Estimated by a model fitted to DFT

cubic Y2O3 (Ia-3), Ag_Y-Si_Y complex | ML-predicted HSE06 | fixed-charge binding energy (q = +1): 1.09 eV
β-Ga2O3, one W atom in place of a host Ga atom and one Fe atom in place of a host Ga atom side by side | surrogate HSE06 | binding energy for E_F pinned at the host's own trapped hole's level: -0.42 eV